Learned estimates of DFT results.

Compound & Symmetry & Method & Predicted energy gap [eV] \\
\hline
hexagonal Y2Zr4GaCs4Br & P63/mmc & ML-DFT-r2SCAN & 0.00 \\